Estimated by a model fitted to DFT

Formula; Space group; System; Functional; Remark; Result
wurtzite GaN; P63mc; substitutional lithium on the gallium sublattice next to interstitial nitrogen; estimated HSE06; shallow levels aren't counted; location of ε(+1/0) above the valence band edge 1.39 eV
rock-salt MgO; -; V_O-Cu_i complex; surrogate HSE06; shallow levels aren't counted; +2/+1 charge-state transition energy above the VBM 2.62 eV
2H-WS2; -; nearest-neighbour configuration of P at a site normally held by W and N occupying one S site; ML-HSE06; shallow levels aren't counted; transition level above valence band (0/-1) 0.49 eV
zinc-blende BAs; -; F in place of one As atom next to interstitial C; ML-estimated HSE06; shallow levels aren't counted; thermodynamic charge transition level (-1/-2) from the valence band 1.73 eV
BN; F-43m; 1NN complex of substitutional I on the N site with the H_i defect; ML-predicted HSE06; shallow levels aren't counted; transition level above valence band (+3/+1) 2 eV
monoclinic ZrO2; -; vanadium in an interstitial position paired with B at the Zr position; ML-predicted HSE06 hybrid DFT; shallow levels aren't counted; transition level above valence band (+1/0) 3.39 eV
wurtzite ZnO; -; Mn_Zn-V_Zn pair; estimated HSE06; shallow levels aren't counted; location of ε(0/-1) above the valence band edge 1.2 eV
Hf0.5Zr0.5O2 in hafnia's polar orthorhombic form, with Hf and Zr in alternate (001) planes; -; single F interstitial and Ge on the Zr sublattice side by side; estimated HSE06; shallow levels aren't counted; transition level above valence band (+1/0) 0.72 eV
wurtzite AlN; P63mc; Ca on the Al sublattice next to one N atom in an interstitial position; ML-estimated HSE06; shallow levels aren't counted; -1/-2 charge-state transition energy above the VBM 3.42 eV
c-In2O3; -; complex of Cl replacing an O atom and substitutional Mo on the In sublattice; ML-HSE06; shallow levels aren't counted; energy of the +4/+3 transition above the valence band top 1.24 eV
monoclinic HfO2; -; Be_Hf substitutional defect in the first coordination shell of Al substituting for Hf; ML-estimated HSE06; shallow levels aren't counted; -1/-3 thermodynamic level (from VBM) 1.99 eV
α-Al2O3; -; interstitial Be atom in the first coordination shell of Zn substituting for Al; surrogate HSE06; shallow levels aren't counted; +1/-1 charge-state transition energy above the VBM 6.37 eV
α-quartz GeO2; -; C_O-V_Ge pair; surrogate HSE06; shallow levels aren't counted; (0/-2) level measured from the valence band maximum 4.56 eV
anatase TiO2; -; C_O-V_O complex; ML-predicted HSE06; shallow levels aren't counted; transition level for +3/0 relative to the VBM 3.09 eV
zinc-blende GaP; -; selenium atom occupying a phosphorus site paired with a cobalt interstitial; ML-HSE06; shallow levels aren't counted; ε(+1/0) referenced to the valence band edge 1.7 eV
hafnon, HfSiO4; -; Si vacancy directly beside the Lu-on-Si substitution; surrogate HSE06; shallow levels aren't counted; transition level above valence band (+1/0) 1 eV